Machine-learning estimates, not calculations

{"formula": "bixbyite Sc2O3", "case": "complex of a single B atom replacing Sc and a single Mn atom replacing Sc at nearest-neighbour separation", "xc": "ML-HSE06", "remark": "shallow levels aren't counted", "transition level above valence band (+3/+2) [eV]": 0.18}
{"formula": "zircon (ZrSiO4)", "case": "complex of Mg substituting for Zr and P substituting for Si", "xc": "ML-predicted HSE06", "remark": "shallow levels aren't counted", "transition level above valence band (+2/+1) [eV]": 0.14}